BaRh2Ga2 [I4/mmm] | ML-r2SCAN | smallest principal value of unscreened ħω_p 2.23 eV
CaB2GeSe4 [C2221, #20] | ML-r2SCAN | Debye sound velocity v_D 2.64 km s⁻¹
Al2GaMg3 [P4/mmm, #123] | ML-r2SCAN | Debye sound velocity v_D 3.75 km s⁻¹
CrZrAsO6 [P42nm], at 300 K | ML-r²SCAN+U | median lifetime of heat-carrying phonons 9.6 ps